a-La0.8Hf0.2O1.37N0.15/InGaAs2 insulator-semiconductor interface by ML-r2SCAN with hybrid band edges (remark: a learned potential made the glass; this method failed a lab check) -> electron barrier 2.53 eV
triclinic Tl5LiRb3Br15 in P-1 by ML-r2SCAN+rVV10 -> hole mass 4.5 m_e
Ge0.23Sb0.16Te0.53Se0.08 glass by ML-HSE06 hybrid DFT (remark: a learned potential made the glass) -> predicted gap without tail states 1.30 eV
monoclinic Pd2La6O in P2_1/c, neutral O vacancy (V_O), O-rich by ML-r2SCAN meta-GGA -> defect formation energy 6.23 eV
monoclinic Y2OI3 in C2/m, I vacancy (V_I) by ML-r2SCAN with HSE06 band edges (remark: further charges may be stable) -> transition level above valence band (0/-1) 1.33 eV
Sr2Ge in Pnma, (100) surface, from the bulk band edges by ML-HSE06 hybrid DFT -> ionization potential 2.33 eV
ZnS in F-43m, Cu on Zn's site, in the growth that favours it most by ML-r2SCAN with HSE06 band edges (remark: further charges may be stable) -> formation energy with Fermi level in mid gap 0.07 eV
amorphous Zr63Nb37 oxide by ML-r2SCAN+rVV10 (remark: a learned potential made the glass) -> formation energy -3.34 eV/atom
trigonal CoLaF6 in P312 by ML-r2SCAN+U -> predicted band gap 3.40 eV
Ga3BAs4 in I-42m, V on Ga's site, in the growth that favours it most by ML-r2SCAN with HSE06 band edges (remark: further charges may be stable) -> formation energy with Fermi level in mid gap 1.41 eV
trigonal Zn6PtMg2 in P-3m1 by ML-r2SCAN meta-GGA -> plasma frequency 6.00 eV
triclinic NaK2Sb3Te3Se2S in P-1 by ML-HSE06 hybrid DFT -> predicted band gap 1.23 eV
rhombohedral RaPb2SrO6 in R3 by ML-r2SCAN meta-GGA -> shear modulus 40.4 GPa
BiInO3/Sr0.5Pb0.5ZrO3 (substrate: Ba0.5Pb0.5Hf0.25Sn0.75O3(001)) by an ML model of a dielectric-dependent hybrid+SOC (remark: this method failed a lab check) -> electron barrier from the first layer into the second 1.00 eV
hexagonal LuY2Se3F3 in P6_3/mmc, Lu self-interstitial (Lu_i), in the growth that favours it most by ML-r2SCAN with HSE06 band edges (remark: further charges may be stable) -> formation energy with Fermi level in mid gap 2.02 eV
amorphous Ni47Y25Ta14Si14 oxide by ML-r2SCAN with HSE06's shift (remark: a learned potential made the glass; this method failed a lab check) -> predicted Tauc gap 4.69 eV